Values estimated by a neural network for possibly hypothetical materials:

crystal & functional & remark & work of separation [J/m²] \\
\hline
R32 Ni3Se2(10-11) on C2/m As2Te3(100) & ML-r2SCAN+rVV10 & this method failed a lab check & 0.45 \\